Rough figures, taken from calculations and perturbed at random

[approximate HSE06] 4H-CSi (space group P6_3mc), B_Si-Sc_Si: acceptor ionization energy (0/−) = 0.86 eV
[approximate HSE06] zincblende GeSi, B_Ge-O_i, ordered alloy: binding energy (positive if bound) for B_Ge^- + O_i^0 ⇌ (B_Ge–O_i)^- = 0.25 eV
[approximate HSE06] o-HfO2 (space group Pca2_1), Al_Hf-Sr_Hf (remark: the host may rearrange around Al_Hf–Sr_Hf(-1)): binding energy (positive if bound) for Al_Hf^- + Sr_Hf^0 ⇌ (Al_Hf–Sr_Hf)^- = 1.41 eV
[approximate HSE06] α-quartz SiO2 (space group P3221), C on O's site next to C on O's site (remark: C_O–C_O(-4) may not be converged): binding energy (positive if bound) for C_O^2- + C_O^2- ⇌ (C_O–C_O)^4- = -2.18 eV
[approximate HSE06] alpha-Al2O3, point defect La_Al: (+/0) defect level above the top of the valence band = 0.94 eV
[approximate HSE06] HfO4Zr (space group Pc), La_Hf-Mg_Hf, ordered alloy (remark: the host may rearrange around Mg_Hf(+1); a lower state of Mg_Hf(+1) may be missing): binding energy (positive if bound) for La_Hf^- + Mg_Hf^+ ⇌ (La_Hf–Mg_Hf)^0 = 1.05 eV
[approximate HSE06] zincite (OZn), F_O-N_O: binding energy (positive if bound) for F_O^+ + N_O^0 ⇌ (F_O–N_O)^+ = 0.04 eV
[approximate HSE06] wurtzite GaN (space group P63mc), Sc on Ga's site next to Si on Ga's site: binding energy (positive if bound) for Sc_Ga^0 + Si_Ga^+ ⇌ (Sc_Ga–Si_Ga)^+ = -0.37 eV
[approximate HSE06] monoclinic Ga2O3, S_O-S_O (remark: S_O–S_O(+4) may not be converged; the host may rearrange around S_O–S_O(+4)): (4+/2+) defect level above the top of the valence band = 0.35 eV